Machine-learning estimates, not calculations

ML-estimated DFT-HSE06 predicts that iron hopping between interstitial positions in GaN (neutral) has a migration barrier of 0.92 eV.
surrogate DFT-HSE06 gives migration of the Cd_C–Vac_C pair in SiC in P63mc (4H, +2 charge state) a migration barrier of 4.82 eV.
ML-DFT-HSE06 gives Ca on Hf's site next to interstitial K in monoclinic HfO2 in P21/c a binding energy of the complex (neutral defects, energy cost of separating the pair) of 4.6 eV.
ML-DFT-HSE06 predicts that Mg_Zr–C_i in baddeleyite (ZrO2) has a binding energy of the complex (Mg_Zr (q = -2) + C_i (q = 0) → (Mg_Zr-C_i) (q = -2), energy cost of separating the pair) of 0.76 eV.
ML-DFT-HSE06 gives B_Ga–O_i in monoclinic Ga2O3 (remark: shallow levels aren't counted) a (0/2-) transition level below the conduction band of 0.81 eV.
estimated DFT-HSE06 predicts that Au_Si–O_Si in Si has a binding energy of the complex (Au_Si (q = 0) + O_Si (q = 0) → (Au_Si-O_Si) (q = 0), energy cost of separating the pair) of 2.1 eV.
ML-predicted DFT-HSE06 gives Na_i–Na_i in low quartz (SiO2) a binding energy of the complex (Na_i (q = +1) + Na_i (q = +1) → (Na_i-Na_i) (q = +2), energy cost of separating the pair) of -1.08 eV.
estimated DFT-HSE06 predicts that N_O–Re_Si in HfSiO4 in I41/amd (remark: shallow levels aren't counted) has a (4+/3+) transition level above the valence band of 0.38 eV.